cubic TiN (100) grown on orthorhombic Ca2Al2O5 (010) by ML-r2SCAN+rVV10 (remark: this method failed a lab check) -> interfacial work of separation 1.36 J m⁻²
largely disordered Sc3Pt on amorphous HfO2 by ML-DFT (r2SCAN) (remark: a learned potential made the glass) -> work of separation W_sep without relaxation 4.28 J m⁻²
Mg2Ga2TeW2S6 (P-3m1), interchange of one Mg atom and one Te atom, charge: 0 by ML-DFT (r2SCAN) -> antisite pair formation energy (nearby sites) 3.96 eV
La0.7Hf0.3O1.65 on top of 4H-SiC by ML-r2SCAN with hybrid band edges (remark: a learned potential made the glass; this method failed a lab check) -> electron barrier height 0.38 eV
PbZr0.25Hf0.75O3/BiGa0.5Lu0.5O3, coherently strained to (001)-oriented GdScO3 by an ML model of a dielectric-dependent hybrid + spin-orbit coupling (remark: this method failed a lab check) -> Ev(PbZr0.25Hf0.75O3) - Ev(BiGa0.5Lu0.5O3) -0.07 eV
film of tetragonal Nb5Se4 (110) on tetragonal AgAlSe2 (101) by ML-r2SCAN+rVV10 with HSE06 band edges (remark: this method failed a lab check) -> electron barrier height 0.84 eV
GaHF4 (P-1) by ML-r2SCAN+rVV10 -> shear modulus 34.7 GPa
Na3LiH4Rh2F16 (C2) by ML-PBEsol+U -> εs 5.73
K2RuTe2 (Cmc2_1) by ML-r2SCAN+rVV10 -> formation enthalpy -0.65 eV atom⁻¹
monolayer WSSe (Se side down) on Nb2CS2 by ML-r2SCAN+rVV10 with HSE06 band edges (remark: this method failed a lab check) -> electron barrier height 1.97 eV
(110)-oriented Ir32ZnAl31 surface (Im-3m) by ML-DFT (r2SCAN) -> work function Φ 5.10 eV
HfW2 on top of CdTe (001) by ML-DFT (r2SCAN) -> interface energy E_int 0.98 J m⁻²
Sr2MgZnTe4O16 (I4/mmm) by ML-r2SCAN+U -> formation enthalpy -1.75 eV atom⁻¹
NaSr2SbSe (P4/nmm), (001) surface by ML-r2SCAN+rVV10 -> surface energy per unit area 0.44 J m⁻²
BeSnSb2 (I-42d), (110) surface by ML-r2SCAN+rVV10 -> surface energy per unit area 0.82 J m⁻²
Sr0.6Al0.4O0.73N0.31 on top of 4H-SiC by ML-r2SCAN with hybrid band edges (remark: a learned potential made the glass; this method failed a lab check) -> electron barrier height -0.21 eV
amorphous B84Ta16 oxide by ML-DFT (r2SCAN) (remark: a learned potential made the glass) -> εs 5.57
SrCu3Al2 (Cmmm), (010) surface by ML-DFT (r2SCAN) -> surface energy per unit area 1.07 J m⁻²
BaSr3TeSe3 (I-4) by ML-DFT (r2SCAN) -> r2SCAN electronic dielectric constant 5.03
I4/mmm Ba3In2O6(001) on I4mm Pb2ZrTiO6(110) [perovskite (100)] by ML-r2SCAN+rVV10 with HSE06 band edges -> Ev(Ba3In2O6) - Ev(Pb2ZrTiO6) -0.37 eV
BaRu2Al2 (I4/mmm), interchange of one Al atom and one Ru atom, charge: 0 by ML-DFT (r2SCAN) -> antisite pair formation energy (nearby sites) 1.75 eV
In0.75Ga0.25As0.8125Sb0.1875/AlSb, coherently strained to (110)-oriented InAs by ML-HSE06 + spin-orbit coupling (remark: this method failed a lab check) -> Ev(In0.75Ga0.25As0.8125Sb0.1875) - Ev(AlSb) -0.06 eV
amorphous Hf81Mg14Zr5 oxynitride with 37% N by ML-r2SCAN+rVV10 (remark: a learned potential made the glass) -> density 9.06 g/cc
Ba5PoI4 (I4/m) by ML-hybrid DFT (HSE06) -> predicted bandgap 0.00 eV